GaN (F-43m), Co on Ga's site | ML-r2SCAN with HSE06 band edges (remark: further charges may be stable) | transition level above valence band (+1/0): 0.77 eV
Sn6Ge3As4P8 (P-1, no. 2) | ML-PBEsol+U (remark: without LO-TO splitting) | top optical phonon: 361 cm-1
Ti10AlZn7Ga8 (I4/mmm, no. 139) | ML-r2SCAN | bulk modulus: 117 GPa
MgSc (C2/m, no. 12) | ML-r2SCAN+rVV10 | plasma frequency: 3.11 eV
ScNbTe5 (100) surface (P21/m, no. 11) | ML-r2SCAN+rVV10 | work function: 4.93 eV
gallium monoxide (GaO) (R-3m, no. 166) | ML-r2SCAN+rVV10 | hole mass: 0.53 m_e
scandium pyrogermanate (Sc2Ge2O7) (Fd-3m, no. 227), Sc antisite on the Ge site | ML-r2SCAN with HSE06 band edges (remark: further charges may be stable) | transition level above valence band (0/-1): 1.09 eV
PbCdGeS4 (I-4) | ML-r2SCAN | mean electron mass: 1.01 m_e